# Machine-learning estimates (not first-principles results)

Compound & Space group & Functional & Result \\
\hline
NaLaTe₂ & No. 166 & ML-r2SCAN+rVV10 & estimated energy band gap 1.74 eV \\
Ba2Pd3Al & P63/mmc & ML-r2SCAN & formation energy per atom -0.60 eV/atom \\